Rough figures, taken from calculations and perturbed at random

## wurtzite GaN (space group P63mc), V_Ga defect with substitutional Mg on the Ga site as its nearest neighbour
approximate HSE06 results
remark: Mg_Ga–v_Ga can rearrange into a lower defect
transition level above valence band (-2/-3): 2.44 eV

## zinc-blende GaSb, single Sb vacancy and an extra H atom between lattice sites on neighbouring sites
approximate HSE06 results
remark: v_Sb–H_i(-1) can rearrange into a lower defect; v_Sb–H_i(-3) can rearrange into a lower defect; v_Sb–H_i can rearrange into a lower defect; at or just beyond a band edge in HSE06
thermodynamic -1/-3 level above the valence band: 1.52 eV

## baddeleyite (ZrO2), Al on Zr's site next to N on O's site
approximate HSE06 results
remark: the host may rearrange around Al_Zr–N_O(0)
transition level above valence band (+2/0): 2.15 eV

## silicon, nearest-neighbor pair of Sn replacing a Si atom and a Pt_Si substitution
approximate HSE06 results
thermodynamic charge transition level (0/-1) from the valence band: 1.39 eV